Machine-learning estimates for known or invented materials (not first-principles results).

## La2Ag2O2TeSe in P4mm, F on Se's site, in the growth that favours it most
ML-r²SCAN with HSE06 band edges results
remark: further charges may be stable
formation energy E_f of the defect with charge -1 for a Fermi level at the top of the valence band: 3.09 eV

## YLa₄Pt₅ in #123
ML-DFT (r2SCAN) results
ρλ product along the best axis: 11.5 ×10⁻¹⁶ Ω m²

## Ca₄HoO(BO₃)₃ in #8
ML-r²SCAN shifted to the HSE06 gap results
η_max of an ideal 0.5 μm thick solar cell (direct transitions only): 0.0 %

## CrSn2BiSe7 in P2/m
ML-r²SCAN+rVV10 results
maximum Drude plasma frequency: 1.47 eV